Estimates from a network trained on simulations for materials that may not exist

We ran ML-r2SCAN+rVV10 on Nb₅Si₃ (101)/Ru (0001) (remark: this method failed a lab check) and found that its separation work is 4.90 J/m2.
We ran ML-r2SCAN on a film of Ag₃In on Ge (111) and found that its interfacial energy σ is 0.57 J/m2.
When a (311)-oriented surface of MgYGa₂ (space group P4/mmm, tetragonal) is calculated with ML-r2SCAN, the electron work function is 3.58 eV.
When a neutral Sc vacancy defect in MgScZn₉Rh₄Au₂ (space group Cmcm, orthorhombic) (Sc-rich) is calculated with ML-r2SCAN, the ΔE_f is 2.92 eV.
When NaV(PO4)F (space group P-1) is calculated with ML-r2SCAN+U and HSE06, the static dielectric constant ε_0 is 9.1.
We ran ML-r2SCAN on a neutral C vacancy in Sc3C4 (space group P4/mnc) (C-rich) and found that its ΔE_f is 0.62 eV.
We ran ML-r2SCAN+rVV10 on (H₃O)MgBr₃ (space group Pnma, orthorhombic) (remark: without LO-TO splitting) and found that its highest optical phonon frequency at Γ is 3587 cm⁻¹.
When the interface of β-In₀.₂₅Ga₁.₇₅O₃ with β-Al₁.₂₅In₀.₂₅Ga₀.₅O₃ (substrate: β-Ga₂O₃(010)) is calculated with an ML model of a dielectric-dependent hybrid + spin-orbit coupling (remark: this method failed a lab check), the valence band step from β-Al₁.₂₅In₀.₂₅Ga₀.₅O₃ to β-In₀.₂₅Ga₁.₇₅O₃ is 0.10 eV.
We ran ML-r2SCAN+D4 on a (4-3-11)-oriented surface of BiTi₆S₁₃Cl (space group R3, rhombohedral) and found that its valence band maximum below the vacuum level is 6.30 eV.
When a (111)-oriented surface of Cs₂LiYH₆ (space group Fm-3m, cubic) is calculated with ML-r2SCAN, the valence band maximum below the vacuum level is 4.07 eV.
When Tl₂CdSnBr₂Cl₄ (space group P-1, triclinic) is calculated with ML-r2SCAN+rVV10, the m_h is 0.82 m_0.
When a (010)-oriented surface of Sc₂Mg₃In (space group Fmmm, orthorhombic) is calculated with ML-r2SCAN, the E_surf is 1.06 J/m2.